{"compound": "O2 Sr1", "space_group": "Pnma", "method": "ML-r2SCAN meta-GGA", "elastic constant C11 [GPa]": 129}
{"compound": "ordered MgIn₀.₂₅Ga₃.₇₅", "space_group": "P4/mmm", "method": "ML-r2SCAN meta-GGA", "elastic constant C11 [GPa]": 74}